Surrogate-model predictions

Compound & Method & Remark & Work of separation [J m-2] \\
\hline
hexagonal Zr(10-10) grown on body-centered cubic Mo(100) & surrogate r²SCAN+rVV10 & - & 4.95 \\
chalcopyrite AgGaTe$_{2}$(110) grown on rhombohedral RbTbS$_{2}$(10-14) & surrogate r²SCAN+rVV10 & - & 0.44 \\
hexagonal Ti$_{2}$AlC(0001) grown on cubic Co$_{2}$MnSi(110) & surrogate r²SCAN+rVV10 & - & 4.7 \\
hexagonal CuS(0001) grown on trigonal BaMg$_{2}$P$_{2}$(0001) & surrogate r²SCAN+rVV10 & this method failed a lab check: work of separation & 1.21 \\